## melt-quenched amorphous Si-Ta-O-N (cation ratio Si:Ta = 86:14, N/(N+O) = 0.42)
ML-r²SCAN+rVV10 results
remark: a learned potential made the glass
tensile modulus: 136 GPa

## NaCo(SO4)Cl (P-1)
ML-DFT-HSE06 results
high-frequency dielectric constant: 2.6